Within ML-RPBE, the (100) surface of VMo5B4 (space group P4/m) is found to have an OH adsorption energy using the revised PBE functional of Hammer, Hansen and Nørskov of -1.37 eV. Within ML-RPBE, a (0001) slab of Li2ThAs2 (space group P-3m1, trigonal) is found to have a RPBE ΔE_ads(*H) of 1.12 eV. The (101) surface of PtGa (space group P4/mmm) was studied in ML-r²SCAN, where its O adsorption energy (r2SCAN) equals 0.78 eV. A (100) slab of LiCd4AlAs4 (space group P-42m, tetragonal) was studied in ML-r²SCAN, where its DFT-r2SCAN OH adsorption energy equals -0.61 eV. A (211) slab of RuPtBe2 (space group Fm-3m, cubic) was studied in ML-RPBE, where its OH adsorption energy using the revised PBE functional of Hammer, Hansen and Nørskov equals -0.76 eV. A (110) slab of Ti5Ga4 (space group P41212, tetragonal) was studied in an ML model of the study of adsorption in HSE06+D4 (starting from r2SCAN's structures), where its HSE06-D4 E_ad of O equals -3.13 eV. Within ML-RPBE, a (110) slab of Hf4Ta5W6N (space group I4/mmm, tetragonal) is found to have a RPBE ΔE_ads(*N) of -2.71 eV. Within an ML model of the study of adsorption in HSE06 (starting from r2SCAN's structures), a (010) slab of Ni5Cu3 (space group Cmmm, orthorhombic) is found to have a CO adsorption energy (HSE06) of -1.81 eV.